Calculated results with some random noise added

approximate HSE06 run on 4H-SiC, Mg in place of one Si atom beside substitutional Al on the Si sublattice finished: charge-conserving binding energy for Al_Si(-1) + Mg_Si(-2) → Al_Si–Mg_Si(-3) = -0.62 eV
approximate HSE06 run on quartz-type GeO2, Y occupying one Ge site directly beside Si substituting for Ge (remark: Si_Ge–Y_Ge can rearrange into a lower defect) finished: 0/-1 transition level relative to the CBM (downward) = 3.92 eV
approximate HSE06 run on wurtzite GaN, Mn at a site normally held by Ga with substitutional Li on the Ga site as its nearest neighbour finished: transition level above valence band (-2/-3) = 3.3 eV
approximate HSE06 run on baddeleyite-type HfO2, Sn on Hf's site next to Ti on Hf's site finished: ε(-1/-3) above the valence band maximum = 4.49 eV
approximate HSE06 run on wurtzite ZnO [P63mc], Ag_Zn-Mg_Zn complex finished: pair binding energy (Ag_Zn(0) + Mg_Zn(0) → Ag_Zn–Mg_Zn(0)) = 0.05 eV
approximate HSE06 run on wurtzite AlN, O_N substitution paired with Zn in place of one Al atom finished: Fermi-level-dependent binding energy at the valence band's top = 0.35 eV
approximate HSE06 run on silicon, interstitial Cr beside a C_Si substitution finished: binding energy for E_F pinned at mid-gap = -0.05 eV
approximate HSE06 run on Y2O3 [Ia-3], Al migration by the vacancy mechanism, bixbyite, on Y's site, paired with a vacancy of Y, charge -3 finished: migration energy (in all three dimensions) = 2.11 eV